ML-r2SCAN predicts that the (010) Cu5Ni surface [Cmmm] has a specific surface energy of 1.85 J/m^2.
ML-r²SCAN+rVV10 predicts that the (001) surface of La9HoGe4Rh9Au6 [Pmm2] has a specific surface energy of 1.02 J/m^2.
ML-r2SCAN gives the (110) Rh2HoP2 surface [P4/nmm] a specific surface energy of 1.22 J/m^2.
ML-r²SCAN+rVV10 gives the (001) P4O7S surface [P-1] a specific surface energy of 0.12 J/m^2.